formula, functional, remark, W_sep [J/m^2]
I4/mmm Pa(101) on Pm-3m BaZrO3(100), ML-r2SCAN+rVV10, this method failed a lab check, 1.83
P-3m1 MgI2(0001) on R3m InGaZnO4(11-20), ML-r2SCAN+rVV10, this method failed a lab check, 0.29
tetragonal zirconium trialuminide (101)/tetragonal Ga₂AsP(100) [zincblende (110)], ML-r2SCAN+rVV10, this method failed a lab check, 1.88
R-3m RbLaO2(0001) on P42/mnm TiO2(100), ML-r2SCAN+rVV10, this method failed a lab check, 0.44
tetragonal strontium tungstate (001)/monoclinic titanium trisulfide (001), ML-r2SCAN+rVV10, this method failed a lab check, 0.32
P63/mmc Pt2B(0001) on Fm-3m TbTe(100), ML-r2SCAN+rVV10, this method failed a lab check, 2.46
cubic zirconium nitride (100)/cubic aluminum arsenide (110), ML-r2SCAN+rVV10, this method failed a lab check, 1.19
"L12 trinickel silicide (100)/hcp lutetium(101̄0), lattice match 4", ML-r2SCAN+rVV10, this method failed a lab check, 4.51
bcc lithium(100)/cubic cobalt disilicide (111), ML-r2SCAN+rVV10, this method failed a lab check, 2.32
rhombohedral NaScO₂(0001)/orthorhombic scandium monogermanide (010), ML-r2SCAN+rVV10, this method failed a lab check, 0.94
orthorhombic nickel ferrite (011) [spinel (111)]/tetragonal tin dioxide (110), ML-r2SCAN+rVV10, this method failed a lab check, 1.83
rutile iridium oxide (101)/body-centered tetragonal indium(101), ML-r2SCAN+rVV10, this method failed a lab check, 2.00
Pm-3m TmTl(110) on I4/mmm KrF2(112), ML-r2SCAN+rVV10, this method failed a lab check, 5.84
Ia-3 Pr2O3(110) on Fd-3m Si(110), ML-r2SCAN+rVV10, this method failed a lab check, 2.06
tetragonal SrAu₂O₄(112)/tetragonal CuBSe₂(101), ML-r2SCAN+rVV10, this method failed a lab check, 1.89
tetragonal Ba₂ZnN₂(001)/tetragonal hafnium oxide (100), ML-r2SCAN+rVV10, this method failed a lab check, 1.44
fcc silver(100)/tetragonal yttrium pyrogermanate (001), ML-r2SCAN+rVV10, this method failed a lab check, 0.72
orthorhombic AlGaN₂(110) [wurtzite (10-10)]/tetragonal Ba₂ZnN₂(001), ML-r2SCAN+rVV10, this method failed a lab check, 1.66
"β′-NbRu(111)/cubic cesium lead chloride (110), lattice match 3", ML-r2SCAN+rVV10, this method failed a lab check, 1.42
Ia-3 In2O3(100) on Fd-3m Si(100), ML-r2SCAN+rVV10, this method failed a lab check, 2.58
rhombohedral Ba₂NF(0001)/trigonal MgAl₂C₂(0001), ML-r2SCAN+rVV10, this method failed a lab check, 0.73
orthorhombic YCuS₂(001)/cubic iron(110), ML-r2SCAN+rVV10, this method failed a lab check, 1.85
trigonal tantalum hemicarbide (011̄1)/cubic cadmium sulfide (110), ML-r2SCAN+rVV10, this method failed a lab check, 1.75
Pnma CaTiO3(010) on P63/mmc Hf(0001), ML-r2SCAN+rVV10, this method failed a lab check, 3.09